Approximate values from a learned model for materials that may not exist.

ML-HSE06 run on non-crystalline silicon lanthanum magnesium oxynitride (La/(Si+La+Mg) = 0.27, Mg/(Si+La+Mg) = 0.17, N/(N+O) = 0.2) (remark: a learned potential made the glass) finished: predicted gap with tail states = 4.53 eV